Machine-learning estimates, not calculations

We ran ML-estimated r²SCAN+rVV10 on Pm-3m BaMoO3(111) on Fm-3m K2O(111) (remark: this method failed a lab check: work of separation) and found that its W_sep is 0.74 J/m^2.
We ran ML-estimated r²SCAN+rVV10 on CrSi2-type NbGe₂(101̄1) on a C49 ZrSi₂(010) substrate and found that its W_sep is 3.18 J/m^2.
When CuAu-type NbIr(110) on a face-centered cubic Al(111) substrate is calculated with ML-estimated r²SCAN+rVV10, the W_sep is 4.16 J/m^2.
We ran ML-estimated r²SCAN+rVV10 on rhombohedral Ni₃Se₂(101̄1) on a rhombohedral GeTe(112̄0) substrate (remark: this method failed a lab check: work of separation) and found that its W_sep is 0.97 J/m^2.
When Al₂O₃(112̄0) (corundum structure) covered by Ba(110) is calculated with ML-estimated r²SCAN+rVV10 (remark: this method failed a lab check: a work of adhesion's change between two substrates), the W_sep is 1.31 J/m^2.
When CsCl-type HoRh(100) on a hexagonal Ru(101̄0) substrate is calculated with ML-estimated r²SCAN+rVV10, the W_sep is 4.51 J/m^2.
When hexagonal Zr(0001) on an orthorhombic SrH₂(011) substrate is calculated with ML-estimated r²SCAN+rVV10 (remark: this method failed a lab check: work of separation), the W_sep is 1.81 J/m^2.
When tetragonal TaAs(103) on a rhombohedral BiAlO₃(112̄0) substrate is calculated with ML-estimated r²SCAN+rVV10 (remark: this method failed a lab check: work of separation), the W_sep is 1.35 J/m^2.
We ran ML-estimated r²SCAN+rVV10 on BaO(110) (rock salt type) covered by W(110) (remark: this method failed a lab check: a work of adhesion's change between two substrates) and found that its W_sep is 1.61 J/m^2.
When B2 TbZn(100) on a tetragonal Co₂B(211) substrate is calculated with ML-estimated r²SCAN+rVV10, the W_sep is 3.89 J/m^2.
We ran ML-estimated r²SCAN+rVV10 on hexagonal Hf(0001) on a rhombohedral RbSmO₂(0001) substrate (remark: this method failed a lab check: work of separation) and found that its W_sep is 0.39 J/m^2.
When KCl(110) (rock salt type) covered by Y(0001) is calculated with ML-estimated r²SCAN+rVV10 (remark: this method failed a lab check: a work of adhesion's change between two substrates), the W_sep is 0.7 J/m^2.
When cubic ZrRu(111) on an orthorhombic CoB(001) substrate is calculated with ML-estimated r²SCAN+rVV10, the W_sep is 4.47 J/m^2.
When hexagonal Ta₂AlC(0001) on a monoclinic HfSe₃(001) substrate is calculated with ML-estimated r²SCAN+rVV10 (remark: this method failed a lab check: work of separation), the W_sep is 2.87 J/m^2.
When tetragonal Ba₂Nb₅O₉(001) on a cubic AlAs(100) substrate is calculated with ML-estimated r²SCAN+rVV10 (remark: this method failed a lab check: work of separation), the W_sep is 1.73 J/m^2.
When orthorhombic ZrSi(010) on a tetragonal SrNb₄O₆(001) substrate is calculated with ML-estimated r²SCAN+rVV10, the W_sep is 1.16 J/m^2.
When orthorhombic AgCuS(001) on a cubic GaP(111)B substrate is calculated with ML-estimated r²SCAN+rVV10, the W_sep is 2.18 J/m^2.
When P4mm BaTiO3(210) on P-4m2 AlInAs2(100) [zincblende (110)] is calculated with ML-estimated r²SCAN+rVV10, the W_sep is 1.05 J/m^2.
When Pbcn V2C(010) on I4/mcm Hf2Si(211) is calculated with ML-estimated r²SCAN+rVV10, the W_sep is 4.35 J/m^2.
When hexagonal Cd(0001) on a trigonal BaZnO₂(101̄0) substrate is calculated with ML-estimated r²SCAN+rVV10 (remark: this method failed a lab check: work of separation), the W_sep is 0.79 J/m^2.
When tetragonal TiAl₃(001) on a tetragonal TaP(001) substrate is calculated with ML-estimated r²SCAN+rVV10, the W_sep is 4.46 J/m^2.
We ran ML-estimated r²SCAN+rVV10 on orthorhombic LaYO₃(100) on an orthorhombic LaInO₃(100) substrate and found that its W_sep is 2.68 J/m^2.
When tetragonal TeO₂(110) on a trigonal Nd₂O₂S(0001) substrate is calculated with ML-estimated r²SCAN+rVV10, the W_sep is 0.89 J/m^2.
When tetragonal ZrSiSe(001) on a rutile-type RuO₂(110) substrate is calculated with ML-estimated r²SCAN+rVV10, the W_sep is 0.44 J/m^2.